Estimated by a model fitted to DFT

Task: estimate the ML-predicted HSE06 result for Be on Ga's site next to interstitial N in beta-Ga2O3 [C2/m] (remark: shallow levels aren't counted).
Answer: (0/+) CTL above the VBM 2.09 eV

Q: What does ML-HSE06 give for the Li_{i}-Lu_{C} complex in 3C-carborundum [F-43m, #216]?
A: The binding energy for neutral pair from neutral constituents (positive = bound) is 1.68 eV.

Task: estimate the ML-estimated r²SCAN result for diffusion of the Cd_{Hf}-V_{Hf} complex in polar orthorhombic hafnium dioxide (6- charge state).
Answer: migration barrier 2.3 eV